Approximate values: calculated results with some random noise added.

At the approximate HSE06 level, the association energy (neutral pair from neutral constituents, energy cost of separating the pair) for Na on Sr's site next to Na on Sr's site in tetragonal SrTiO3 (I4/mcm) (remark: sensitive to the host's soft mode; the perfect host can distort, which the reference lacks; the host may rearrange around Na_Sr–Na_Sr(0)) is about 0.38 eV.
Applied to the S-doped Mo Σ19(116) grain boundary (large-volume substitutional site), approximate r2SCAN (VASP, on a learned potential's structure, cutoff ev: 450, mesh ang: 32, semicore: True) gives the segregation energy normalized by the number of defects as about -1.69 eV.
As for Cl on C's site in 3C-SiC (F-43m), the transition level ε(+2/+1) measured from the VBM with approximate r2SCAN comes out at about 0.78 eV.
With exchange and correlation described by approximate HSE06, the association energy (neutral pair from neutral constituents, energy cost of separating the pair) for a chlorine atom occupying a tellurium lattice site paired with a gallium atom occupying a cadmium lattice site in zinc blende cadmium telluride (F-43m) is 0.3 eV.
Note on C on Si's site next to interstitial O in 4H-SiC (P63mc) (remark: C_Si–O_i can rearrange into a lower defect; at or just beyond a band edge in HSE06): transition level ε(0/−2) measured from the VBM with approximate r2SCAN is 2.6 eV.
If you need the conduction band discontinuity ΔEc (positive if higher in In0.6875Al0.3125P) for the junction between AlGaAs (12.5% Al) and InAlP (68.75% In), coherently strained to (001)-oriented GaAs, approximate HSE06 + SOC gives 0.16 eV.
Approximate HSE06 predicts the association energy (neutral pair from neutral constituents, energy cost of separating the pair) for Al on C's site next to Ge on C's site in C (Fd-3m) to be about -0.6 eV.
The value we adopt for the approximate PBE0 transition level ε(+2/+1) measured from the VBM of an oxygen vacancy paired with an oxygen vacancy in rutile stannic oxide (remark: at or just beyond a band edge in HSE06) is about 3.2 eV.
In this work, the association energy (neutral pair from neutral constituents, energy cost of separating the pair) for Si on Al's site next to a vacancy of O in alpha-Al2O3 (R-3c) (remark: Si_Al–v_O can rearrange into a lower defect) at the approximate HSE06 level is about 1.86 eV.
Our approximate HSE06 estimate of the segregation energy relative to bulk silicon for sulfur occupying Ge or Si lattice sites at the interface of Si0.75Ge0.25 on (110)-oriented silicon (at a coverage of 1.19 × 10¹⁴ atoms cm⁻²) (remark: the alloy is an ordered stand-in) is about -0.2 eV.
System: Al on Ge's site next to interstitial O in diamond-cubic Ge (Fd-3m); functional: approximate HSE06; association energy (neutral pair from neutral constituents, energy cost of separating the pair): 1.35 eV.
